# Surrogate-model predictions for possibly hypothetical materials (not simulated directly)

1. bilayer GaNH3F3: ML-r2SCAN+rVV10 (remark: this method failed a lab check) work of separation 0.538 J/m²
2. bilayer Lu2CCl2: ML-r2SCAN+rVV10 (remark: this method failed a lab check) work of separation 0.236 J/m²
3. Fe₃S₄ bilayer: ML-r2SCAN+rVV10 (remark: this method failed a lab check) work of separation 0.381 J/m²
4. bilayer Ni2GaS3: ML-r2SCAN+rVV10 (remark: this method failed a lab check) work of separation 0.372 J/m²